Task: estimate the ML-r²SCAN result for Ni2Ir3 in P-3m1 (remark: without LO-TO splitting).
Answer: ω_max(Γ) 241 1/cm

Q: What does ML-r2SCAN, quasi-harmonic to first order give for PbBi8Ge5O24 in I-4?
A: The αV/3 at 300 K (r2SCAN) is 9.2 10⁻⁶/K.